{"formula": "CaGa4O7", "sg": "C2/c", "xc": "ML-HSE06 hybrid DFT", "electronic contribution to the dielectric constant": 3.01}
{"formula": "beryllium silicon nitride", "sg": "P2_12_12_1, orthorhombic", "xc": "ML-r2SCAN meta-GGA", "r2SCAN electronic dielectric constant": 4.20}
{"formula": "NiHf2O6", "sg": "P321", "xc": "ML-r2SCAN+U and HSE06", "electronic contribution to the dielectric constant": 5.86}
{"formula": "ordered Sn0.25Si0.75S", "sg": "Pm, monoclinic", "xc": "ML-r2SCAN and r2SCAN+rVV10", "electronic contribution to the dielectric constant": 9.7}
{"formula": "Ag2HgGeSe2S2", "sg": "P1, triclinic", "xc": "ML-r2SCAN meta-GGA", "r2SCAN electronic dielectric constant": 8.4}
{"formula": "MgBiO2I", "sg": "Pnma, orthorhombic", "xc": "ML-HSE06+D3", "electronic contribution to the dielectric constant": 4.96}
{"formula": "Nd3TmTl4O8", "sg": "P2/c, monoclinic", "xc": "ML-r2SCAN meta-GGA", "r2SCAN electronic dielectric constant": 5.60}
{"formula": "MnCr3S24F8", "sg": "C2/m, monoclinic", "xc": "ML-HSE06 hybrid DFT", "electronic contribution to the dielectric constant": 4.23}
{"formula": "YScTaCu4AuS8", "sg": "P-1, triclinic", "xc": "ML-r2SCAN meta-GGA", "r2SCAN electronic dielectric constant": 7.76}
{"formula": "Rb6BaCuHg3I12Cl4", "sg": "R-3c", "xc": "ML-r2SCAN and r2SCAN+rVV10", "electronic contribution to the dielectric constant": 3.98}
{"formula": "BaBiGaO5", "sg": "C2/c", "xc": "ML-HSE06 hybrid DFT", "electronic contribution to the dielectric constant": 4.05}
{"formula": "Ca4MgZnSe3O3", "sg": "Cc", "xc": "ML-HSE06 hybrid DFT", "electronic contribution to the dielectric constant": 4.47}
{"formula": "SmScO3", "sg": "Pnma", "xc": "ML-r2SCAN meta-GGA", "electronic contribution to the dielectric constant": 4.46}
{"formula": "LiTlO", "sg": "Pnma, orthorhombic", "xc": "ML-r2SCAN meta-GGA", "electronic contribution to the dielectric constant": 7.19}
{"formula": "aluminum monotelluride", "sg": "P-6m2, hexagonal", "xc": "ML-HSE06 hybrid DFT", "electronic contribution to the dielectric constant": 6.98}
{"formula": "Ra2ZrTiO6", "sg": "Fm-3m, cubic", "xc": "ML-r2SCAN meta-GGA", "electronic contribution to the dielectric constant": 5.31}